Surrogate-model predictions

crystal; space group; case; method; remark; result
monoclinic ZrO2; -; pair made of W on the Zr site and N at an interstitial site (W_Zr–N_i); ML-predicted HSE06; shallow levels aren't counted; charge-state transition level (4+/3+) referenced to the VBM 1.46 eV
monoclinic Ga2O3; -; pair made of Ag on the Ga site and Mo on the Ga site (Ag_Ga–Mo_Ga); surrogate HSE06; shallow levels aren't counted; charge-state transition level (2+/+) referenced to the VBM 0.87 eV
o-HfO2; Pca21; pair made of N on the O site and Se on the O site (N_O–Se_O); ML-HSE06; shallow levels aren't counted; charge-state transition level (-/3-) referenced to the VBM 5.95 eV
α-Al2O3; R-3c; Be on Al's site next to Br on O's site; estimated HSE06; shallow levels aren't counted; charge-state transition level (+/0) referenced to the VBM 1.12 eV
4H-SiC; -; pair made of Mn at an interstitial site and O at an interstitial site (Mn_i–O_i); ML-predicted HSE06; shallow levels aren't counted; acceptor ionization energy (0/-) 2.41 eV
hexagonal La2O3; P-3m1; pair made of Al on the La site and Co at an interstitial site (Al_La–Co_i); estimated HSE06; shallow levels aren't counted; acceptor ionization energy (0/-) 4.61 eV
diamond cubic Si; Fd-3m; pair made of F at an interstitial site and Ni at an interstitial site (F_i–Ni_i); estimated HSE06; shallow levels aren't counted; charge-state transition level (+/-) referenced to the VBM 0.73 eV
hexagonal GaN; -; pair made of Mn on the Ga site and P on the N site (Mn_Ga–P_N); ML-estimated HSE06; shallow levels aren't counted; charge-state transition level (+/0) referenced to the VBM 1.03 eV